Estimated by a model fitted to DFT

When the orthorhombic Sr3GeO(100)/α-Ge3N4(10-10) interface is calculated with ML-predicted r2SCAN+rVV10, the work of separation is 2.9 J/m².

We ran ML-predicted r2SCAN+rVV10 on the zinc-blende BeTe(100)/monoclinic Ba2ZnO3(001) interface and found that its work of separation is 1.5 J/m².

When the Li(110)–Sr-terminated SrHfO3(101) interface is calculated with ML-predicted r2SCAN+rVV10 (remark: this method failed a lab check: a work of adhesion's change between two substrates), the work of separation is 0.91 J/m².

When Fm-3m Pt(100) on P63/mcm Sc5Ge3(10-10) is calculated with ML-predicted r2SCAN+rVV10, the work of separation is 5.35 J/m².

We ran ML-predicted r2SCAN+rVV10 on the monoclinic HfTe3(001)/orthorhombic OsP2(010) interface (remark: this method failed a lab check: work of separation) and found that its work of separation is 0.68 J/m².

When I-4 Zr3Te(101) on Cmcm InVO4(010) is calculated with ML-predicted r2SCAN+rVV10 (remark: this method failed a lab check: work of separation), the work of separation is 3.21 J/m².

When the cubic TaIr3(111)/B20 PdGa(110) interface is calculated with ML-predicted r2SCAN+rVV10, the work of separation is 3.79 J/m².

We ran ML-predicted r2SCAN+rVV10 on the Ni(001)–Mo2N(001) interface (remark: this method has passed no lab check, and failed one on pairs that react) and found that its work of separation is 4.01 J/m².

We ran ML-predicted r2SCAN+rVV10 on the cubic ScAl3(110)/trigonal Ta2C(10-10) interface and found that its work of separation is 3.9 J/m².

When the hexagonal Pt2Si3(0001)/cubic Ca3SnO(110) interface is calculated with ML-predicted r2SCAN+rVV10 (remark: this method failed a lab check: work of separation), the work of separation is 1.84 J/m².

When Fm-3m Cu(110) on Pbcn W2C(010) is calculated with ML-predicted r2SCAN+rVV10, the work of separation is 3.73 J/m².

We ran ML-predicted r2SCAN+rVV10 on Pm-3m Pd3Sn(100) on F-43m HoAuSn(110) (remark: this method failed a lab check: work of separation) and found that its work of separation is 3.16 J/m².

When the tetragonal AgYTe2(001)/orthorhombic Y3TaO7(010) interface is calculated with ML-predicted r2SCAN+rVV10, the work of separation is 1.22 J/m².

We ran ML-predicted r2SCAN+rVV10 on Hf(0001) on Y-ended YB2(11−21) (aluminium diboride structure) (remark: this method has passed no lab check, and failed one on pairs that react) and found that its work of separation is 2.36 J/m².

We ran ML-predicted r2SCAN+rVV10 on the CsCl-type NdCd(110)/tetragonal Si3Ge(112) [diamond structure (110)] interface (remark: this method failed a lab check: work of separation) and found that its work of separation is 2.48 J/m².

When Pm-3m SrHg(110) on P6322 Ni3N(0001) is calculated with ML-predicted r2SCAN+rVV10, the work of separation is 2.63 J/m².

We ran ML-predicted r2SCAN+rVV10 on the CsCl-type NdCd(111)/fcc Cu(111) interface and found that its work of separation is 2.33 J/m².

When the cubic V3Ge(100)/cubic LaSn3(100) interface is calculated with ML-predicted r2SCAN+rVV10, the work of separation is 3.08 J/m².

When the hexagonal Nb4AlC3(0001)/trigonal TiTe2(0001) interface is calculated with ML-predicted r2SCAN+rVV10, the work of separation is 1.86 J/m².

When the orthorhombic Mo2C(010)/fcc Co(110) interface is calculated with ML-predicted r2SCAN+rVV10, the work of separation is 4.04 J/m².

When the C15 NdPt2(111)/trigonal ZrSe2(0001) interface is calculated with ML-predicted r2SCAN+rVV10 (remark: this method failed a lab check: work of separation), the work of separation is 1.49 J/m².

We ran ML-predicted r2SCAN+rVV10 on the tetragonal CoPt(101)/orthorhombic SrV2O6(100) interface (remark: this method failed a lab check: work of separation) and found that its work of separation is 0.54 J/m².

When the rhombohedral PdCoO2(01-12)/wurtz-stannite Cu2ZnSiS4(010) interface is calculated with ML-predicted r2SCAN+rVV10 (remark: this method failed a lab check: work of separation), the work of separation is 0.97 J/m².

We ran ML-predicted r2SCAN+rVV10 on the cubic SrSe(100)/orthorhombic ThSe2(100) interface and found that its work of separation is 0.3 J/m².